About these data: all values are estimated by a machine-learned model of the named method and are neither calculated nor measured. Some random noise has been added.

For the lithium–fluorine complex (Li_Cd–F_Te) in zinc-blende CdTe, ML-predicted HSE06 hybrid DFT gives the binding energy of the complex (neutral pair from neutral constituents, positive means attraction) as about 1.51 eV.
Estimated pairing energy (neutral pair from neutral constituents, isolated defects minus complex) for a Sc–N defect pair (Sc_i–N_i) in cubic BAs (ML-predicted HSE06 hybrid DFT): about 2.8 eV.
According to ML-predicted r2SCAN meta-GGA, the work of separation for the Re (0001)-on-Pb-terminated PbTiO₃ (100) (tetragonal perovskite type) interface carrying 7.7 atoms of S per square nanometre (remark: not checked against measurements) equals about 0.22 J m⁻².
Question: For a Se vacancy next to Ti substituting for Zn in zinc-blende ZnSe, what is the binding energy (positive if they attract) (between neutral defects) in ML-predicted HSE06 hybrid DFT? Answer: 1.03 eV.
The ML-predicted HSE06 hybrid DFT binding energy (positive if they attract) (between neutral defects) for the (Mg_Si + V_Si) complex in diamond cubic Si (Fd-3m) is about 2.5 eV.
Turning to diamond cubic Si (Fd-3m) containing the F_i defect attached to a complex of one vacancy and four Ge on adjoining lattice sites, the ML-predicted HSE06 hybrid DFT neutral-interstitial binding energy amounts to 2.3 eV.
Density functional theory with ML-predicted r2SCAN meta-GGA puts the interfacial dopant segregation energy for one S atom in place of a host Si atom in the interfacial region of Ag/Si (110) (remark: an idealized interface) at -2.4 eV.
For the binding energy for the first-neighbour pair formed by a single Mn atom replacing W and one Au atom in place of a host W atom in single-layer WSe₂ (remark: all defects neutral), the ML-predicted HSE06 hybrid DFT value is 1.07 eV.
The entry for the manganese-tantalum pair (Mn(i)–Ta(i)) in diamond-cubic Ge (Fd-3m) records the ML-predicted HSE06 hybrid DFT pair binding energy (positive = bound) for neutral defects as 2.19 eV.
For Cu on In's site next to interstitial Zr in bixbyite In2O3 (Ia-3), ML-predicted HSE06 hybrid DFT gives the E_bind (neutral pair from neutral constituents, > 0 is attractive) as 4.7 eV.
Here the defect-defect binding energy for the P-on-Mo substitution and an added Cu atom on top of the layer on neighbouring sites in single-layer MoTe₂ (remark: all defects neutral) is given by ML-predicted HSE06 hybrid DFT as about 2.3 eV.
When the Cu/Si (111) heterointerface hosting a single Ni interstitial (remark: an idealized interface) is treated with ML-predicted r2SCAN meta-GGA, the bulk-to-interface segregation energy is about -1.05 eV.
Density functional theory with ML-predicted r2SCAN meta-GGA puts the segregation energy per dopant atom for the Hf interstitial at the interface of Si (111) with an overlayer of V₃Ge (remark: an idealized interface) at -3.6 eV.
If you need the binding energy (neutral pair from neutral constituents, energy cost of separating the pair) for a pair made of S on a lattice site and Ni on a lattice site in diamond cubic Si, ML-predicted HSE06 hybrid DFT gives 2.21 eV.
